Output of a DFT surrogate (not first-principles results)

## Al4RhNi7 (P-1)
ML-r2SCAN meta-GGA results
degree of transport spin polarisation: 29 %